Y8Lu7Ge10 (Cmmm) by ML-r²SCAN → average interband ε₂ between 800 and 2500 nm 21.4
Ni4GaGe (I422) by ML-r²SCAN → average interband ε₂ between 800 and 2500 nm 37.7
Ba3Sr5Cu3Ni4Te3 (P4bm) by ML-r2SCAN+rVV10 → average interband ε₂ between 800 and 2500 nm 14.7
Ta<sub>2</sub>Al<sub>6</sub>Si<sub>4</sub>Mo (R3, no. 146) by ML-r²SCAN → average interband ε₂ between 800 and 2500 nm 24.6
Rh2FeGe (Fm-3m) by ML-r²SCAN → average interband ε₂ between 800 and 2500 nm 16.1
HfV<sub>2</sub>Si<sub>2</sub> (P4/mbm, no. 127) by ML-r²SCAN → average interband ε₂ between 800 and 2500 nm 41.3
Pt<sub>2</sub>CuMg (I4<sub>1</sub>/amd, no. 141) by ML-r²SCAN → average interband ε₂ between 800 and 2500 nm 31.0
TiMn3B4 (Pm-3m) by ML-r²SCAN → average interband ε₂ between 800 and 2500 nm 35.6